Within ML-optB86b-vdW, Sr3Sc4MnAg3Se7 in P4/nnc is found to have a net magnetic moment of 0.001 μB per atom.
CaAgRuF6 in P42nm was studied in ML-DFT (r2SCAN), where its net magnetic moment equals 0.100 μB per atom.